{"formula": "F-43m GaAs(110) on P63/mmc MoSe2(0001)", "xc": "ML-r2SCAN+rVV10 with HSE06 band edges", "VBM of GaAs relative to MoSe2 [eV]": 0.1}
{"formula": "TiO2 (101) [I41/amd]/rhombohedral Cs2O (10-14)", "xc": "ML-r2SCAN+rVV10 with HSE06 band edges", "VBM of TiO2 relative to Cs2O [eV]": -2.8}
{"formula": "monoclinic Mg3P2O8 (011)/rhombohedral SbI3 (01-12)", "xc": "ML-r2SCAN+rVV10 with HSE06 band edges", "VBM of Mg3P2O8 relative to SbI3 [eV]": -2.6}
{"formula": "cubic K2SnCl6 (110)/cuprite Cu2O (110), lattice match 2", "xc": "ML-r2SCAN+rVV10 with HSE06 band edges", "VBM of K2SnCl6 relative to Cu2O [eV]": -2.7}
{"formula": "cubic InSb (110)/spinel ZnRh2O4 (110), lattice match 2", "xc": "ML-r2SCAN+rVV10 with HSE06 band edges", "VBM of InSb relative to ZnRh2O4 [eV]": 1.1}
{"formula": "tetragonal Cs2HgO2 (101)/tetragonal La2O2Te (102)", "xc": "ML-r2SCAN+rVV10 with HSE06 band edges", "VBM of Cs2HgO2 relative to La2O2Te [eV]": -2.3}
{"formula": "zinc-blende AlSb (110)/rhombohedral KPrO2 (10-14)", "xc": "ML-r2SCAN+rVV10 with HSE06 band edges", "remark": "4f levels left out", "VBM of AlSb relative to KPrO2 [eV]": 2.1}
{"formula": "F-43m ZnTe(110) on P4/mbm RbAlF4(001)", "xc": "ML-r2SCAN+rVV10 with HSE06 band edges", "VBM of ZnTe relative to RbAlF4 [eV]": 2.0}
{"formula": "rhombohedral Ba2BiSbO6 (01-12)/hexagonal InGaO3 (0001)", "xc": "ML-r2SCAN+rVV10 with HSE06 band edges", "VBM of Ba2BiSbO6 relative to InGaO3 [eV]": 2.6}
{"formula": "monoclinic CaGa4O7 (110)/hexagonal WSe2 (0001)", "xc": "ML-r2SCAN+rVV10 with HSE06 band edges", "VBM of CaGa4O7 relative to WSe2 [eV]": -2.0}
{"formula": "tetragonal LaOCl (001)/orthorhombic TlF (001)", "xc": "ML-r2SCAN+rVV10 with HSE06 band edges", "VBM of LaOCl relative to TlF [eV]": -1.2}
{"formula": "Cmc21 Zn2PN3(100) on F-43m BAs(110)", "xc": "ML-r2SCAN+rVV10 with HSE06 band edges", "VBM of Zn2PN3 relative to BAs [eV]": -1.3}
{"formula": "rhombohedral CuRhO2 (01-12)/cubic MgTe2 (100)", "xc": "ML-r2SCAN+rVV10 with HSE06 band edges", "VBM of CuRhO2 relative to MgTe2 [eV]": -0.6}
{"formula": "tetragonal HgCdTe2 (100) [zincblende (110)]/cubic Si (100)", "xc": "ML-r2SCAN+rVV10 with HSE06 band edges", "VBM of HgCdTe2 relative to Si [eV]": -0.2}
{"formula": "P21/m PbTi3O7(100) on P-4m2 CdZnTe2(100) [zincblende (110)], fit 3", "xc": "ML-r2SCAN+rVV10 with HSE06 band edges", "VBM of PbTi3O7 relative to CdZnTe2 [eV]": -1.4}
{"formula": "TiO2 (110) [P42/mnm]/chalcopyrite CuBS2 (110)", "xc": "ML-r2SCAN+rVV10 with HSE06 band edges", "VBM of TiO2 relative to CuBS2 [eV]": -2.2}
{"formula": "orthorhombic La4O4Se3 (100)/rock-salt MgO (100)", "xc": "ML-r2SCAN+rVV10 with HSE06 band edges", "VBM of La4O4Se3 relative to MgO [eV]": 1.4}
{"formula": "sillenite Bi12GeO20 (110)/cubic SrZrO3 (110)", "xc": "ML-r2SCAN+rVV10 with HSE06 band edges", "VBM of Bi12GeO20 relative to SrZrO3 [eV]": 0.5}
{"formula": "tetragonal SrCu2O2 (100)/cubic KHgF3 (100)", "xc": "ML-r2SCAN+rVV10 with HSE06 band edges", "VBM of SrCu2O2 relative to KHgF3 [eV]": 1.2}
{"formula": "cubic Li2S (111)/cubic SiC2N4 (110)", "xc": "ML-r2SCAN+rVV10 with HSE06 band edges", "VBM of Li2S relative to SiC2N4 [eV]": 1.7}
{"formula": "tetragonal WO3 (001)/trigonal MgBr2 (0001)", "xc": "ML-r2SCAN+rVV10 with HSE06 band edges", "VBM of WO3 relative to MgBr2 [eV]": -1.0}
{"formula": "M-LiTa3O8 (010)/cubic PbSe (111)", "xc": "ML-r2SCAN+rVV10 with HSE06 band edges", "VBM of LiTa3O8 relative to PbSe [eV]": -4.3}
{"formula": "SnSe (100) [Pnma]/tetragonal Ba4As2O (001)", "xc": "ML-r2SCAN+rVV10 with HSE06 band edges", "VBM of SnSe relative to Ba4As2O [eV]": -0.2}
{"formula": "cubic AlAs (100)/fluorite CaF2 (110)", "xc": "ML-r2SCAN+rVV10 with HSE06 band edges", "VBM of AlAs relative to CaF2 [eV]": 6.1}